# Approximate values from a learned model

formula, method, remark, result
Sc2O3(100) (Ia-3)/BaHBr(001) (P4/nmm), ML-r2SCAN+rVV10 with HSE06 band edges, -, VBO (Sc2O3 relative to BaHBr) -1.37 eV
MgH2(110) (P4_2/mnm)/ScPtSb(100) (F-43m), ML-r2SCAN+rVV10 with HSE06 band edges, -, VBO (MgH2 relative to ScPtSb) -3.64 eV
RbTmS2(10-14) (R-3m)/ScNbO4(010) (P2/c), ML-r2SCAN+rVV10 with HSE06 band edges, 4f levels left out, VBO (RbTmS2 relative to ScNbO4) 2.53 eV
SrV2O6(100) (Pnma)/CdS(111)A (F-43m), ML-r2SCAN+rVV10 with HSE06 band edges, -, VBO (SrV2O6 relative to CdS) -3.12 eV
Ba2ZnBi2(010) (Ibam)/Sr4P2O(001) (I4/mmm), ML-r2SCAN+rVV10 with HSE06 band edges, -, VBO (Ba2ZnBi2 relative to Sr4P2O) 1.40 eV
GaAs(100) (F-43m)/Mg3NF3(100) (Pm-3m), ML-r2SCAN+rVV10 with HSE06 band edges, -, VBO (GaAs relative to Mg3NF3) 2.78 eV
ZrO2(110) (P2_1/c)/CaTe(100) (Fm-3m), ML-r2SCAN+rVV10 with HSE06 band edges, -, VBO (ZrO2 relative to CaTe) -3.22 eV
BN(0001) (P6_3/mmc)/BiVO4(11-1) (C2/c), ML-r2SCAN+rVV10 with HSE06 band edges, -, VBO (BN relative to BiVO4) -0.19 eV
SrZn2As2(0001) (P-3m1)/ZrO2(111) (Fm-3m), ML-r2SCAN+rVV10 with HSE06 band edges, -, VBO (SrZn2As2 relative to ZrO2) 3.95 eV
"SnO2(100) (P4_2/mnm)/BaSe(100) (Fm-3m), fit 2", ML-r2SCAN+rVV10 with HSE06 band edges, -, VBO (SnO2 relative to BaSe) -2.35 eV
"CdSnAs2(100) (I-42d)/GaAs(111)A (F-43m), fit 3", ML-r2SCAN+rVV10 with HSE06 band edges, -, VBO (CdSnAs2 relative to GaAs) 0.12 eV
CuAlO2(01-12) (R-3m)/CaF2(111) (Fm-3m), ML-r2SCAN+rVV10 with HSE06 band edges, -, VBO (CuAlO2 relative to CaF2) 4.91 eV